Estimated by a model fitted to DFT

| compound | symmetry | case | theory | result |
|---|---|---|---|---|
| zinc-blende ZnSe | - | Si_Se substitutional defect in the first coordination shell of Cl substituting for Se | estimated HSE06 | Fermi-level-dependent binding energy at the valence band's top -0.05 eV |
| monoclinic HfO2 | - | single Y atom replacing Hf and one Ni atom in an interstitial position side by side | ML-predicted HSE06 | binding energy of the complex formed via Y_Hf(-1) + Ni_i(-2) → Y_Hf–Ni_i(-3) -0.09 eV |
| rutile TiO2 | - | extra, interstitial nitrogen atom beside zirconium at a titanium site | estimated HSE06 | defect-pair binding energy for Zr_Ti(0) + N_i(+3) → Zr_Ti–N_i(+3) 0.06 eV |
| zinc-blende GaP | F-43m | Ni atom at an interstitial site beside a C interstitial | surrogate HSE06 | pair binding energy for a Fermi level at mid-gap 0.94 eV |